Estimates, from a fitted model

# ML-estimated thermal conductivity [W/(m K)]; ML-estimated formation enthalpy [eV/atom]
Hf1 Lu1 Sb1 (I4/mmm) = 11.4 -0.80
Hf0.37Ta0.63C0.97 (Fm-3m) = 38.9 -0.92
Cl1 F1 = 1.77 -0.50
Cr2RhSb = 4.66 -0.24
H1 S1 Sb1 = 2.15 -0.08
O3 Pt1 Sr1 = 5.4 -1.77
Cl3 Cs3 I6 Sb2 = 0.276 -1.16
Ge1 S3 Tl2 = 0.56 -0.44